1. amorphous Si53P32Zn15 oxide: ML-r2SCAN (remark: a learned potential made the glass) ε_s 4.74